rhombohedral MgZnSeS (space group R3m), point defect Si_S | ML-DD-RSH-CAM (remark: further charges may be stable) | transition level above valence band (0/-1): 2.38 eV
monoclinic Bi2As4O13 (space group C2/c) | ML-DFT (r2SCAN) (remark: without LO-TO splitting) | highest zone-center phonon frequency: 918 cm⁻¹
film of Os (0001) on ThO2 (110) (fluorite structure) | ML-r²SCAN+rVV10 with HSE06 band edges | electron barrier: 3.29 eV
monoclinic Mg5Si2GeS8F4 (space group P2_1/c) | ML-DFT (r2SCAN) | static dielectric constant: 10.9
film of CuAu (101) on Pt-terminated PtCoO2 (0001) (delafossite structure) | ML-r²SCAN+rVV10 (remark: this method failed a lab check) | work of separation: 4.29 J/m²
rhombohedral CdAl2O(BO3)2 (space group R-3c), Cd_i diffusion, ion charge: 2, path: the easiest | ML-r²SCAN on a learned potential's paths | migration barrier: 0.68 eV
Au4S3Cl4O (space group Pmmn) | ML-hybrid DFT (HSE06) | estimated band gap: 1.72 eV
amorphous Zr47Hf34Al19 oxynitride with 15% N | ML-r²SCAN with HSE06's shift (remark: a learned potential made the glass; this method failed a lab check) | estimated Tauc gap: 3.99 eV
Ag (111)/single-layer ZrSe2 contact | ML-r²SCAN+rVV10 with HSE06 band edges (remark: this method failed a lab check) | electron barrier: 0.21 eV
solid solution of lithium in copper at a temperature of 900 K | ML-DFT (r2SCAN) | free energy of segregation to grain boundaries: -0.23 eV
SrIn2SiS6 (space group P3), neutral S vacancy, S-rich | ML-DFT (r2SCAN) | formation energy: 1.90 eV
ZrSiS/single-layer GaSe contact | ML-r²SCAN+rVV10 | unrelaxed work of separation: 0.27 J/m²
NiSi2 on InGaP2(001) | ML-DFT (r2SCAN) | interface energy: 0.66 J/m²
orthorhombic LaAu3Ga3 (space group Pmmn), (001)-oriented surface | ML-r²SCAN+rVV10 | work function: 4.16 eV
YRh5/Si (111) Schottky contact | ML-r²SCAN with HSE06 band edges (remark: this method failed a lab check) | electron barrier: 0.55 eV
ZnO2H2 (001) (P2_12_12_1) on a CdP2 (100) (Pna2_1) substrate | ML-r²SCAN+rVV10 (remark: this method failed a lab check) | work of separation: 0.85 J/m²
amorphous Ge22S3Ga75 | an ML model of a learned potential | density: 4.75 g/cm³
non-crystalline Si0.56Ta0.31Ti0.13O2.155 | ML-hybrid DFT (HSE06) (remark: a learned potential made the glass) | estimated gap with tail states: 4.87 eV
non-crystalline Hf0.68Li0.32O1.52 | ML-r²SCAN with HSE06's shift (remark: a learned potential made the glass; this method failed a lab check) | estimated Tauc gap: 5.57 eV
In0.6875Ga0.3125As0.5625P0.4375/Al0.5625In0.4375As heterojunction, pseudomorphic on InP(110) | ML-HSE06 with spin–orbit coupling (remark: this method failed a lab check) | electron barrier from the first layer into the second: 0.48 eV
RaSrPbSi3O9 (space group P-1) | ML-DFT (r2SCAN) | bulk modulus: 61 GPa
P21/m Ta2Se3(10-1) on Pnma YAlO3(100) | ML-r²SCAN+rVV10 with HSE06 band edges (remark: this method failed a lab check) | electron barrier: 3.77 eV
monoclinic Li3Fe2Si2Ag2O12 (space group C2/c) | ML-hybrid DFT (HSE06) | estimated band gap: 1.27 eV
non-crystalline Hf0.83Ge0.17O2 | ML-r²SCAN+rVV10 (remark: a learned potential made the glass) | formation energy: -3.39 eV/atom